Estimated by a model fitted to DFT

Formula, Case, Theory, Remark, Result
4H-SiC, V_Si vacancy beside phosphorus replacing a carbon atom, surrogate HSE06, shallow levels aren't counted, energy of the -2/-3 transition above the valence band top 2.78 eV
polar orthorhombic HfO2, Nb_Hf-O_i pair, surrogate HSE06, shallow levels aren't counted, transition level for -4/-7 relative to the VBM 5.92 eV